Machine-learning estimates (not calculations).

When Cs$_{3}$YTh$_{2}$Te$_{6}$ (No. 12) is calculated with ML-r²SCAN+rVV10, the formation energy is -1.49 eV/atom. We ran ML-r2SCAN on the Mg$_{15}$ZnSnSi$_{15}$As$_{24}$P$_{8}$ (01$\bar{1}$) surface (No. 1) and found that its surface energy is 0.79 J/m2. We ran ML-r2SCAN on C3S (Ca$_{3}$SiO$_{5}$) (No. 186) and found that its static dielectric constant is 10.3. When the a-Ga$_{2}$Ti$_{2}$O$_{7}$/Ge heterojunction is calculated with ML-r²SCAN with hybrid band edges (remark: a learned potential made the glass; this method failed a lab check), the electron barrier is 1.39 eV. When melt-quenched amorphous Mg-Si-O-N (cation ratio Mg:Si = 61:39, N/(N+O) = 0.37) is calculated with an ML model of a learned potential, the density is 2.85 g/cm³. When Ti7Co6Sn7 (R3) is calculated with ML-r2SCAN, the formation energy is -0.33 eV/atom. When P4/nmm PrOBr(001) on P4mm BaTiO3(100) is calculated with ML-r²SCAN+rVV10 with HSE06 band edges (remark: 4f levels left out), the valence offset (film less substrate) is -1.24 eV. We ran ML-r2SCAN on RhAsTe (No. 198) and found that its mean electron effective mass is 1.17 m_e.